A fitted model's guesses for materials that may not exist

La8Cu23MoO32 [P2/m] / ML-r²SCAN / formation energy: -1.69 eV/atom
K3HfGe2O2 [Cmmm, no. 65] / ML-r²SCAN+rVV10 / shear elastic modulus: 19.8 GPa